Estimates for ideal, clean interfaces

ML-predicted r²SCAN+rVV10 run on LaZn5(11-21) [P6/mmm]/Ag2SiO3(010) [P212121] stack (remark: this method failed a lab check: work of separation) finished: work of separation = 2.59 J/m²
ML-predicted r²SCAN+rVV10 run on YZn(110) [Pm-3m]/MoP2(010) [Cmc21] stack finished: work of separation = 2.43 J/m²
ML-predicted r²SCAN+rVV10 run on YZn(110) [Pm-3m]/Cu3Ge(100) [Pmmn] stack finished: work of separation = 2.61 J/m²
ML-predicted r²SCAN+rVV10 run on TaSe3(10-1) [P21/m]/TaAs(101) [I41md] stack finished: work of separation = 1.47 J/m²
ML-predicted r²SCAN+rVV10 run on Ti5Al2C3(0001) [R-3m]/YB12(100) [Fm-3m] stack finished: work of separation = 4.92 J/m²
ML-predicted r²SCAN+rVV10 run on I-4 Zr3Te(101) on Cmce CoGe2(110) finished: work of separation = 3.3 J/m²
ML-predicted r²SCAN+rVV10 run on ThRh3(110) [Pm-3m]/Sr2Ta2O7(010) [Cmcm] stack (remark: this method failed a lab check: work of separation) finished: work of separation = 1.53 J/m²
ML-predicted r²SCAN+rVV10 run on CaPtO3(010) [Cmcm]/HfS2(0001) [P-3m1] stack finished: work of separation = 1.04 J/m²
ML-predicted r²SCAN+rVV10 run on Cd(0001) deposited on PbF2(110) (fluorite structure) (remark: this method failed a lab check: a work of adhesion's change between two substrates) finished: work of separation = 0.36 J/m²
ML-predicted r²SCAN+rVV10 run on BaMoO4(101) [I41/a]/BaZrO3(110) [Pm-3m] stack finished: work of separation = 0.85 J/m²
ML-predicted r²SCAN+rVV10 run on YRh2(111) [Fd-3m]/SrPd2(111) [Fd-3m] stack finished: work of separation = 3.36 J/m²
ML-predicted r²SCAN+rVV10 run on FeAl6(001) [Cmcm]/Hf3AlN(001) [Cmcm] stack finished: work of separation = 3.02 J/m²
ML-predicted r²SCAN+rVV10 run on V(110) deposited on MgCO3(10−14) (calcite structure) (remark: this method failed a lab check: a work of adhesion's change between two substrates) finished: work of separation = 0.86 J/m²
ML-predicted r²SCAN+rVV10 run on Pmmn CuTe(001) on C2/m In2Ge2O7(110) (remark: this method failed a lab check: work of separation) finished: work of separation = 0.33 J/m²
ML-predicted r²SCAN+rVV10 run on MgB2(10-10) [P6/mmm]/CuGaS2(110) [I-42d] stack (remark: this method failed a lab check: work of separation) finished: work of separation = 1.91 J/m²
ML-predicted r²SCAN+rVV10 run on ZnF2(110) [P42/mnm]/TiO2(110) [P42/mnm] stack finished: work of separation = 0.44 J/m²
ML-predicted r²SCAN+rVV10 run on Ga(001) [Cmce]/Sb2Te(0001) [P-3m1] stack finished: work of separation = 0.68 J/m²
ML-predicted r²SCAN+rVV10 run on CaSnO3(01-12) [R-3]/NaRhO2(0001) [R-3m] stack finished: work of separation = 0.91 J/m²
ML-predicted r²SCAN+rVV10 run on P-31m Ta2N(11-2-1) on Pm-3m VTc(110) finished: work of separation = 4.69 J/m²
ML-predicted r²SCAN+rVV10 run on Ti(0001) deposited on N-terminated TaN(11−21) (ε-TaN structure) (remark: this method has passed no lab check, and failed one on pairs that react) finished: work of separation = 5.03 J/m²
ML-predicted r²SCAN+rVV10 run on MnPt(101) [P4/mmm]/ZrO2(111) [Fm-3m] stack (remark: this method failed a lab check: work of separation) finished: work of separation = 1.2 J/m²
ML-predicted r²SCAN+rVV10 run on YPt2(100) [Fd-3m]/Cu3NbS4(100) [P-43m] stack (remark: this method failed a lab check: work of separation) finished: work of separation = 2.03 J/m²
ML-predicted r²SCAN+rVV10 run on TiO2(101) [I41/amd]/Sr2GeSe4(010) [Ama2] stack finished: work of separation = 0.72 J/m²
ML-predicted r²SCAN+rVV10 run on R3m InSe(0001) on P63mc AlN(0001)A finished: work of separation = 0.32 J/m²
ML-predicted r²SCAN+rVV10 run on Mg(10-11) [P63/mmc]/W(111) [Pm-3n] stack finished: work of separation = 3.26 J/m²
ML-predicted r²SCAN+rVV10 run on BeSe(100) [F-43m]/LiCl(100) [Fm-3m] stack finished: work of separation = 0.6 J/m²
ML-predicted r²SCAN+rVV10 run on Pd4Se(100) [P-421c]/YScO3(001) [Pnma] stack (remark: this method failed a lab check: work of separation) finished: work of separation = 1.6 J/m²
ML-predicted r²SCAN+rVV10 run on NdZn(110) [Pm-3m]/RuAl(110) [Pm-3m] stack finished: work of separation = 3.3 J/m²
ML-predicted r²SCAN+rVV10 run on Ge2Sb2Te5(0001) [P-3m1]/Na3As(0001) [P63/mmc] stack finished: work of separation = 0.48 J/m²
ML-predicted r²SCAN+rVV10 run on Fm-3m HfO2(111) on P42/mnm MgF2(100) finished: work of separation = 1.31 J/m²
ML-predicted r²SCAN+rVV10 run on Ti3SiC2(0001) [P63/mmc]/YAg(111) [Pm-3m] stack finished: work of separation = 3.08 J/m²
ML-predicted r²SCAN+rVV10 run on Im-3m Na(110) on Fd-3m MgCu2(111) finished: work of separation = 1.32 J/m²